Ba3Sn3Au2 (P-31m) by ML-DFT-r2SCAN => interband ε_2 at 0.75 eV 16.7